Within ML-DFT-r2SCAN, Ca4CuPt3 (P4/mmm) is found to have a ρλ product along the best axis of 22.5 ×10⁻¹⁶ Ω m². Within ML-DFT-r2SCAN, Ac3InO3 (C2/m) is found to have a ρλ product along the best axis of 35.7 ×10⁻¹⁶ Ω m². Y8GeAs3Te4 (R-3m) was studied in ML-DFT-r2SCAN, where its ρλ product along the best axis equals 21.0 ×10⁻¹⁶ Ω m². Within ML-DFT-r2SCAN, NbZr5Ru4 (P4/mmm) is found to have a ρλ product along the best axis of 12.9 ×10⁻¹⁶ Ω m². Within ML-r2SCAN+rVV10, Ba4Y2MgFeTe (P6/mmm) is found to have a ρλ product along the best axis of 35.8 ×10⁻¹⁶ Ω m². Ba3NpAuTe6 (R-3c) was studied in ML-r2SCAN+rVV10, where its ρλ product along the best axis equals 61.9 ×10⁻¹⁶ Ω m². Within ML-DFT-r2SCAN, VCr5Ir2Rh12W6 (Cmcm) is found to have a ρλ product along the best axis of 11.0 ×10⁻¹⁶ Ω m². Within ML-DFT-r2SCAN, SrYAl (C2221) is found to have a ρλ product along the best axis of 47.9 ×10⁻¹⁶ Ω m².